# Surrogate-model predictions for known or invented materials (not first-principles results)

When amorphous Hf69Zn23Sn8 oxide is calculated with ML-r2SCAN+rVV10 (remark: a learned potential made the glass), the dens. is 8.63 g/cm³.
We ran ML-r2SCAN+rVV10 on non-crystalline Sb₁₁S₈₉ (remark: a learned potential made the glass) and found that its dens. is 2.52 g/cm³.
When amorphous Si60Zr15Ca13Fe12 oxynitride with 28% N is calculated with ML-r2SCAN+rVV10 (remark: a learned potential made the glass), the dens. is 3.37 g/cm³.
We ran ML-r2SCAN+rVV10 on non-crystalline As₅₅Sb₁₂Sn₈Te₂₅ (remark: a learned potential made the glass) and found that its dens. is 5.53 g/cm³.
We ran ML-r2SCAN+rVV10 on non-crystalline 36.7TiO₂–18.4Ta₂O₅–17.7Y₂O₃–27.2ZrO₂ (mol%) (remark: a learned potential made the glass) and found that its dens. is 5.92 g/cm³.
When non-crystalline Fe₅₀B₄₀Sn₁₀ is calculated with ML-r²SCAN (remark: a learned potential made the glass), the dens. is 6.94 g/cm³.
When non-crystalline 50SiO₂–38.9CaO–11.1P₂O₅ (mol%) is calculated with ML-r2SCAN+rVV10 (remark: a learned potential made the glass), the dens. is 2.70 g/cm³.
We ran ML-r2SCAN+rVV10 on amorphous Sn58Hf22Ga20 oxide (remark: a learned potential made the glass) and found that its dens. is 7.02 g/cm³.